# Predictions of a model fitted to DFT for possibly hypothetical materials

Crystal; Space group; Case; Theory; Remark; Result
MgF2(110) with an Ir(110) overlayer; -; -; ML-r2SCAN+rVV10 with HSE06 band edges; this method failed a lab check; electron barrier 3.20 eV
Bi12SiO20(110) with a ZrTe2(0001) overlayer; -; -; ML-r2SCAN+rVV10 with HSE06 band edges; this method failed a lab check; electron barrier 2.17 eV
glassy Nb–Ir–Te (40 at.% Nb, 18 at.% Ir and 42 at.% Te); -; -; ML-r2SCAN+rVV10; a learned potential made the glass; Young's modulus 58 GPa
Zr-Nb-Ga-Rh compound Zr6Nb29Ga15Rh18; P-1; -; ML-DFT (r2SCAN); -; predicted band gap 0.00 eV
glassy AlSnWMgOx (Al:Sn:W:Mg = 33:32:19:16); -; -; ML-r2SCAN+rVV10; a learned potential made the glass; formation energy -2.44 eV/atom
Li2AgSi2 (lithium silver silicide); P4/mbm; (211)-oriented surface; ML-r2SCAN+rVV10; -; work function 3.88 eV
RbLiAl2F8; R-3; -; ML-hybrid DFT (HSE06); -; predicted band gap 9.86 eV
As4C5P6Se5(10-10) surface; P63/mmc; -; ML-DFT (r2SCAN); -; adsorption energy of N by r2SCAN 0.46 eV